Properties predicted by machine learning for possibly hypothetical materials (not first-principles results):

Within ML-r2SCAN meta-GGA, La solute in Ta at 700 K is found to have a free energy of solute segregation to grain boundaries of -1.33 eV. Y₂PdGeSi (C2/m) was studied in ML-r2SCAN meta-GGA, where its plasma frequency equals 2.55 eV. Within ML-HSE06 hybrid DFT, In₃CHS₂ (R3m) is found to have a predicted band gap Eg of 1.69 eV. Within ML-r2SCAN meta-GGA, Ca₈ZnGa₆Pt (Pmm2) is found to have a K0 of 42.0 GPa. Within ML-DFT-LDA, the (010) facet of Zr₁₃Ti₂₆N₄₁ (Fddd) is found to have a specific surface energy of 1.64 J/m^2. N on the O site (N_O) in double perovskite La₂MgGeO₆ was studied in ML-DD-RSH-CAM (remark: further charges may be stable), where its (−1/0) acceptor level above the valence band equals 2.91 eV. NaNbO3/CaSnO3 on AgNbO3(001) was studied in an ML model of a dielectric-dependent hybrid + SOC (remark: this method failed a lab check), where its conduction band discontinuity ΔEc (positive if higher in CaSnO₃) equals 0.98 eV. Within ML-r²SCAN+rVV10, non-crystalline Ta₀.₇₁Bi₀.₂₁Ti₀.₀₈O₂.₂₅ (remark: a learned potential made the glass) is found to have a mass density ρm of 7.68 g/cm^3. a film of Sn(100) on rutile-type MgF₂(110) was studied in ML-r²SCAN+rVV10 with HSE06 band edges, where its n-type Schottky barrier height equals 2.65 eV. Within ML-r²SCAN+rVV10, La₆TlSe₅ (C2/m) is found to have a plasma frequency of 3.16 eV. Eu3Nb2GaTe12 (I-43m) was studied in ML-HSE06 hybrid DFT, where its predicted band gap Eg equals 0.00 eV. Within ML-r2SCAN meta-GGA, non-crystalline Al₀.₆₆Ga₀.₁₈Mg₀.₀₉Sn₀.₀₇O₁.₄₉ (remark: a learned potential made the glass) is found to have a static dielectric constant of 9.7. A neutral Al vacancy (V_Al) in Sc₃Al₅O₁₂ (Ia-3d) (aluminum-rich environment) was studied in ML-r2SCAN meta-GGA, where its formation energy E_f equals 11.81 eV. Within ML-r2SCAN meta-GGA, HfTi₃InS₈ (P2₁/m) is found to have a formation energy per atom of -1.47 eV per atom. the Ni₃Ru/a-HfSiO₄ interface was studied in ML-r2SCAN meta-GGA (remark: a learned potential made the glass), where its W_sep (unrelaxed) equals 1.10 J/m^2. Sb3CuF7 (P-6m2) was studied in ML-r2SCAN meta-GGA (remark: without LO-TO splitting), where its top zone-centre optical mode equals 507 cm⁻¹.